Estimates for ideal, clean interfaces

the Fm3̄m HfC(100)/P6/mmm YbSi₂(101̄1) interface was studied in ML-r²SCAN+rVV10, where its work of separation W_sep equals 1.62 J/m2. Within ML-r²SCAN+rVV10, P63/mmc V2GaC(0001) on Cmcm Pd3S(001) is found to have a work of separation W_sep of 4.06 J/m2. the Fm3̄m Co₂FeAl(111)/R3̄m RbDyS₂(0001) interface was studied in ML-r²SCAN+rVV10 (remark: this method failed a lab check: work of separation), where its work of separation W_sep equals 0.37 J/m2. Within ML-r²SCAN+rVV10, the P6₃/mmc NbSe₂(0001)/I4₁/amd ScVO₄(100) interface (remark: this method failed a lab check: work of separation) is found to have a work of separation W_sep of 0.36 J/m2.